{"formula": "Ge–As–Te glass (21 at.% Ge, 42 at.% As and 37 at.% Te)", "xc": "ML-r2SCAN+rVV10", "remark": "a learned potential made the glass", "mass per unit volume [g/cm³]": 5.16}
{"formula": "Sn–Ge–Sb–Se glass (12 at.% Sn, 22 at.% Ge, 43 at.% Sb and 23 at.% Se)", "xc": "ML-r2SCAN+rVV10", "remark": "a learned potential made the glass", "mass per unit volume [g/cm³]": 5.75}
{"formula": "glassy Ni–B–C (77 at.% Ni, 18 at.% B and 5 at.% C)", "xc": "ML-r²SCAN", "remark": "a learned potential made the glass", "mass per unit volume [g/cm³]": 8.34}
{"formula": "amorphous Hf51Al38Zr6Nb5 oxide", "xc": "ML-r2SCAN+rVV10", "remark": "a learned potential made the glass", "mass per unit volume [g/cm³]": 7.05}
{"formula": "SnInZrOx glass (Sn:In:Zr = 48:35:17)", "xc": "ML-r2SCAN+rVV10", "remark": "a learned potential made the glass", "mass per unit volume [g/cm³]": 6.47}
{"formula": "amorphous Sn57La30Ba13 oxide", "xc": "ML-r2SCAN+rVV10", "remark": "a learned potential made the glass", "mass per unit volume [g/cm³]": 6.20}
{"formula": "GaSe glass (atomic ratio Ga:Se = 10:90)", "xc": "ML-r2SCAN+rVV10", "remark": "a learned potential made the glass", "mass per unit volume [g/cm³]": 4.31}
{"formula": "ZnSiOx glass (Zn:Si = 64:36)", "xc": "ML-r2SCAN+rVV10", "remark": "a learned potential made the glass", "mass per unit volume [g/cm³]": 4.13}